Values estimated by a neural network for materials that may not exist (not simulated directly)

When tetragonal Se₃Sb (I4/mmm) is calculated with ML-DFT (r2SCAN), the shear modulus is 18.1 GPa.
We ran ML-RPBE on the (113) surface of Y2MnSn4 (Amm2) and found that its adsorption energy of H by RPBE is -0.21 eV.
We ran ML-DFT (r2SCAN) on the tetragonal PbAl₃Ca₄ (1 0 0) surface (I4/mmm) and found that its surface energy is 0.73 J/m².
When Zrᵢ in β-Zr₂N₂S (in the growth that favours it most) is calculated with ML-r2SCAN with HSE06 band edges (remark: further charges may be stable), the formation energy with Fermi level in mid gap is 3.50 eV.
We ran ML-r2SCAN+rVV10 on monolayer Bi2Se3 on TaN(110) and found that its unrelaxed work of separation is 4.51 J/m².
We ran ML-r2SCAN with HSE06 band edges on a film of LaPd₅ on ZnSe(110) (remark: this method failed a lab check) and found that its electron barrier is 0.92 eV.
We ran ML-DFT (r2SCAN) on tetragonal Pb₉BeMg₂S₁₂ (P4/mmm) and found that its bulk modulus is 58 GPa.
When the orthorhombic IrV₃O (0 1 0) surface (Pnma) is calculated with ML-DFT (r2SCAN), the work function is 3.95 eV.
We ran ML-r2SCAN with HSE06 band edges on N_O in hexagonal barium nickel trioxide (P6₃/mmc) (remark: further charges may be stable) and found that its transition level above valence band (+1/0) is 1.28 eV.
When the Cd₀.₉₃₇₅Hg₀.₀₆₂₅S/Sn₀.₀₆₂₅Ge₀.₉₃₇₅ interface on InP(001) is calculated with ML-HSE06+SOC (remark: this method failed a lab check), the hole barrier from the first layer into the second is -1.86 eV.
When the tetragonal Co₂NdBaO₅ (0 0 1) surface (P4/mmm) is calculated with ML-DFT (r2SCAN), the surface energy is 0.98 J/m².
We ran ML-r2SCAN+rVV10 with HSE06 band edges on CuRhO₂(011̄2)/CuGaSe₂(110) and found that its valence offset (film less substrate) is -0.45 eV.
When V_N× in monoclinic Hf₃Lu₂N₆ (C2/m) (N-rich) is calculated with ML-DFT (r2SCAN), the formation energy is 3.33 eV.
When rhombohedral Co₄W₄Mg (R3̄m) is calculated with ML-DFT (r2SCAN), the formation energy is 0.17 eV per atom.
When amorphous Ge28Si16As11Se18S27 is calculated with ML-r2SCAN+D3 (remark: a learned potential made the glass), the formation energy is -0.21 eV/atom.
When V_Ir× in cubic AlIr (P2₁3) (Ir-rich) is calculated with ML-DFT (r2SCAN), the formation energy is 1.91 eV.
We ran ML-DFT (r2SCAN) on a Fe₃Pb gate electrode on a-SiO₂ (remark: a learned potential made the glass) and found that its unrelaxed work of separation is 0.09 J/m².
We ran ML-DFT (r2SCAN) on orthorhombic FeZnAgSe₃ (C222₁) and found that its predicted band gap is 0.75 eV.
We ran ML-r2SCAN+rVV10 on YAlO₃(001) with an AlF₃(011̄2) overlayer (remark: this method failed a lab check) and found that its work of separation is 2.15 J/m².
We ran ML-DFT (r2SCAN) on cubic K₆O₅VCl (F4̄3m) and found that its mean electron effective mass is 3.2 electron masses.
We ran ML-DFT (r2SCAN) on monoclinic CdTi₂O₁₀P₂ (P2₁/c) and found that its shear modulus is 55 GPa.
We ran ML-hybrid DFT (HSE06) on Si_V in monoclinic zinc pyrovanadate (C2/c) (remark: further charges may be stable) and found that its transition level above valence band (0/-1) is 0.98 eV.
When monoclinic Li₄GePtF₁₆ (C2/m) is calculated with ML-DFT (r2SCAN), the hole mass is 12.8 m_e.
When BaSe(100)/Na₂Se(110) is calculated with ML-r2SCAN+rVV10 with HSE06 band edges, the valence offset (film less substrate) is 0.22 eV.
We ran ML-HSE06 on a learned potential's paths on Na migration by the interstitial mechanism in Na14Mn2O9 (P-3) (charge: 1, path: the easiest) and found that its migration barrier is 0.67 eV.
We ran ML-hybrid DFT (HSE06) on the monoclinic CuBO₂ (1 0 1̄) surface (P2₁) (from the bulk band edges) and found that its ionization potential is 6.10 eV.
We ran ML-r2SCAN+rVV10 on P-3m1 BaMg2Bi2(0001) on P-1 HfZrO4(001) [baddeleyite (001)], fit 2 (remark: this method failed a lab check) and found that its work of separation is 1.01 J/m².
We ran ML-r2SCAN+U on the triclinic HgZn₈Fe₃P₈O₃₂ (1 0 0) surface (P1̄) (from the bulk band edges) and found that its ionization potential is 6.14 eV.
When Mg_Li in cubic lithia (Fm3̄m) is calculated with ML-DD-RSH-CAM (remark: further charges may be stable), the transition level above valence band (0/-1) is 8.48 eV.
When InI(010) with a GaF₃(011̄2) overlayer is calculated with ML-r2SCAN+rVV10 (remark: this method failed a lab check), the work of separation is 0.27 J/m².
When RbLa2AgSe4 (P-4) is calculated with ML-r2SCAN+rVV10, the shear modulus is 22.9 GPa.
We ran ML-DFT (r2SCAN) on trigonal ZrHf₂InS₆ (P3̄1m) and found that its formation energy is -1.61 eV per atom.